Surrogate-model predictions for materials that may not exist (not calculations)

Compound; Space group; Case; Functional; Surface energy γ [J m⁻²]
Ta₇Al; Pm3̄; (221) face; ML-DFT-r2SCAN; 2.6
Na₃SrNb₄O₁₂; P4₂mc; (103) face; ML-DFT-r2SCAN; 1.2